Surrogate-model predictions

ML-predicted HSE06 gives the La(Hf)–In(Hf) complex in m-HfO2 (remark: shallow levels aren't counted) a (0/+) donor level below the conduction band of 5.34 eV.

ML-r2SCAN predicts that Zr(i) diffusion in α-quartz SiO2 (charge state +4) has a migration barrier of 1.05 eV.

surrogate HSE06 gives Fe(i) diffusion in corundum Al2O3 (charge state 0) a migration barrier of 1.92 eV.

estimated HSE06 predicts that the Cr(i)–Ca(Ga) complex in beta-Ga2O3 has a binding energy Eb (positive if bound) for Fermi energy at the conduction band edge of 0.32 eV.

surrogate HSE06 gives the Cu(i)–Zn(Ga) complex in zincblende GaP (space group F-43m) a binding energy Eb (positive if bound) for Fermi energy at the conduction band edge of 0.04 eV.

surrogate HSE06 predicts that the Ni(i)–Te(O) complex in m-ZrO2 (remark: shallow levels aren't counted) has a (+/2+) double donor level below the conduction band of 2.87 eV.

estimated HSE06 gives the N(i)–Ga(Ti) complex in rutile TiO2 (space group P4_2/mnm) a binding energy Eb (positive if bound) for Ga(Ti)′ + N(i)•• -> (Ga(Ti)-N(i))• of 0.42 eV.

surrogate HSE06 predicts that the Ga(N)–C(N) complex in β-Si3N4 has a binding energy Eb (positive if bound) for C(N)× + Ga(N)× -> (C(N)-Ga(N))× of 1.48 eV.

ML-HSE06 gives the Cr(i)–Cl(Si) complex in 4H-SiC a binding energy Eb (positive if bound) for neutral pair from neutral constituents of 2.52 eV.

ML-HSE06 gives the Na(Ga)–Mg(Ga) complex in wurtzite GaN (space group P6_3mc) a binding energy Eb (positive if bound) for Fermi energy at the conduction band edge of -1 eV.

estimated HSE06 predicts that the Ni(i)–Sr(Mg) complex in periclase (MgO) (remark: shallow levels aren't counted) has a (2+/3+) triple donor level below the conduction band of 6.13 eV.

estimated HSE06 gives Si on O's site next to Ti on In's site in bixbyite In2O3 (space group Ia-3) a binding energy Eb (positive if bound) for Si(O)•••••• + Ti(In)• -> (Si(O)-Ti(In))••••••• of -0.86 eV.

ML-estimated HSE06 gives the Y(B)–In(B) complex in BN (space group F-43m) (remark: shallow levels aren't counted) a (+/2+) double donor level above the valence band of 0.18 eV.

ML-estimated HSE06 gives the Te(S)–Cd(Zn) complex in zincblende ZnS (space group F-43m) (remark: shallow levels aren't counted) a (+/2+) double donor level above the valence band of 0.14 eV.

ML-estimated HSE06 gives the Ca(Ga)–Al(Ga) complex in zincblende GaAs (space group F-43m) a binding energy Eb (positive if bound) for Al(Ga)× + Ca(Ga)′ -> (Al(Ga)-Ca(Ga))′ of 0.01 eV.

ML-HSE06 gives the Ti(Zn)–Ag(Zn) complex in wurtzite ZnO a binding energy Eb (positive if bound) for Ag(Zn)′ + Ti(Zn)•• -> (Ag(Zn)-Ti(Zn))• of 1.11 eV.